ML estimates

ML-r2SCAN meta-GGA run on Sc4RhMo2Zn in No. 166 finished: elastic shear modulus = 42.5 GPa
ML-r2SCAN+rVV10 with HSE06 band edges run on bcc Cr(111) deposited on cubic BeS(100) (remark: this method failed a lab check) finished: n-type barrier height = 1.54 eV
ML-r2SCAN+rVV10 run on Ca(001) on MoSi2(110) (molybdenum disilicide structure) (remark: this method failed a lab check) finished: interface separation energy = 1.94 J/m2
ML-HSE06 hybrid DFT run on Li3NbO4 in No. 217, Nb-site W (remark: further charges may be stable) finished: (+1/0) CTL above the VBM = 4.40 eV
ML-HSE06 hybrid DFT run on Li22CaLu4O19 in No. 5 finished: high-frequency dielectric constant = 3.04
ML-r2SCAN meta-GGA run on Cu host with I solute at T = 750 K finished: grain-boundary segregation free energy ΔG_seg = -1.27 eV
ML-r2SCAN+rVV10 run on Ta(110)/HfSe2 monolayer finished: unrelaxed interfacial cleavage energy = 1.86 J/m2
ML-HSE06 hybrid DFT run on Na15Y3Sn7PtRh2 in C2/c finished: estimated band gap E_g = 0.23 eV
ML-r2SCAN+rVV10 run on In(101)/rutile-structured GeO2(101) stack (remark: this method failed a lab check) finished: interface separation energy = 1.05 J/m2
ML-r2SCAN+rVV10 run on Ge2As2S7 in No. 68 finished: hole mass = 1.82 mₑ
ML-r2SCAN meta-GGA run on Ti5Ru2Pt in No. 139 finished: Drude plasma frequency = 3.54 eV
ML-r2SCAN+rVV10 run on amorphous P0.66Hf0.34Ox (remark: a learned potential made the glass) finished: Young modulus = 66 GPa
ML-r2SCAN meta-GGA run on Na2W4O13 in No. 69 finished: electron band mass = 0.55 mₑ
an ML model of a learned potential run on amorphous Y-Si-O-N (cation ratio Y:Si = 72:28, N/(N+O) = 0.23) finished: mass density (ρ) = 4.61 g cm⁻³
ML-r2SCAN+rVV10 run on amorphous Al0.39Hf0.37Lu0.24Ox (remark: a learned potential made the glass) finished: ΔE_form = -3.57 eV/atom
ML-HSE06 hybrid DFT run on (10-11) Ba3LaFeTe6 surface in No. 167, from the bulk band edges finished: ionisation energy = 5.16 eV
ML-r2SCAN meta-GGA run on Sr2Ta5O9 in No. 123, Sr and Ta on each other's sites, charge: 0 finished: swap energy ΔE_swap for two nearby atoms = 6.44 eV
ML-r2SCAN meta-GGA run on Be3Cu3(AsO4)4 in No. 5 finished: electron band mass = 18.2 mₑ
ML-r2SCAN+rVV10 run on CuZn(110)/MoS2 monolayer finished: unrelaxed interfacial cleavage energy = 0.66 J/m2
ML-r2SCAN meta-GGA run on SrMg4Ga in No. 51 finished: estimated band gap E_g = 0.00 eV
ML-r2SCANh run on Mg7Sc2GeN8 in No. 174 finished: high-frequency dielectric constant = 5.38
ML-r2SCAN+rVV10 run on NpZrS4 in No. 12 finished: E_form = -1.79 eV/atom
ML-HSE06 hybrid DFT run on RbNaHgSnTe4 in No. 82, Hg antisite on the Rb site (remark: further charges may be stable) finished: (0/-1) CTL above the VBM = 0.87 eV
ML-HSE06+SOC run on InAsP (P content 31.25%)/Al0.5Ga0.5As0.4375Sb0.5625 heterostructure grown on InP(110) (remark: this method failed a lab check) finished: electron barrier from InAs0.6875P0.3125 into Al0.5Ga0.5As0.4375Sb0.5625 = 0.90 eV